| Compound | Space group | Case | Method | Result |
|---|---|---|---|---|
| Mg2Li6GeS6 | R-3 | 300 K | ML-r2SCAN meta-GGA | κ_lat without phonon-isotope scattering 1.8 W/m·K |
| Li2Cd2SbP | R3m | at 300 K | ML-r2SCAN meta-GGA | κ_lat without phonon-isotope scattering 1.8 W/m·K |
| CaS2O8 | C2/m | 300 K | ML-r2SCAN+U+rVV10 | κ_lat without phonon-isotope scattering 1.4 W/m·K |
| TaHf2O5N | P21/c | 300 K | ML-r2SCAN meta-GGA | κ_lat without phonon-isotope scattering 7 W/m·K |
| Al2CaSiO6 | P-1 | 300 K | ML-r2SCAN+U | κ_lat without phonon-isotope scattering 9 W/m·K |
| CsInF4 | Pbcn | at 300 K | ML-r2SCAN meta-GGA | κ_lat without phonon-isotope scattering 0.9 W/m·K |
| CdGa4As4S | R3m | - | ML-r2SCAN meta-GGA | κ_L (avg., isotopically pure, 300 K, r2SCAN-BTE) 17 W/m·K |
| PaCuTlTe3 | Cmcm | temperature: 300 | ML-r2SCAN+rVV10 | κ_L (avg., isotopically pure, 300 K, r2SCAN-BTE) 0.9 W/m·K |
| Si27As5P6 | C2 | temperature: 300 | ML-r2SCAN+rVV10 | κ_L (avg., isotopically pure, 300 K, r2SCAN-BTE) 25 W/m·K |
| ScVAg3BiO7 | P21 | at 300 K | ML-r2SCAN meta-GGA | κ_lat without phonon-isotope scattering 1.2 W/m·K |
| Ca5Sr5Te2Se8 | Immm | 300 K | ML-r2SCAN+rVV10 | κ_lat without phonon-isotope scattering 6 W/m·K |
| CdBr2 | P-3m1 | 300 K | ML-r2SCAN+rVV10 | κ_lat without phonon-isotope scattering 1.8 W/m·K |